# Properties predicted by machine learning for known or invented materials (not first-principles results)

Calculations on R-3c NdAlO3(01-12) on I-42d CuGaSe2(110) with ML-r²SCAN+rVV10 with HSE06 band edges (remark: 4f levels left out) yield a valence offset (film less substrate) of -2.30 eV.
Calculations on the AlGaSb (Al content 62.5%)/InAlSb (In content 12.5%) heterojunction (substrate: InP(110)) with ML-HSE06+SOC (remark: this method failed a lab check) yield an electron barrier from the first layer into the second of -0.09 eV.
With ML-r²SCAN, we obtain for a (10-10)-oriented surface of AlCu4Ca [P63mc, hexagonal] a surface energy of 1.20 J/m2.
Calculations on ZnTa2O6 [Imm2] with ML-HSE06 yield an electronic permittivity of 4.65.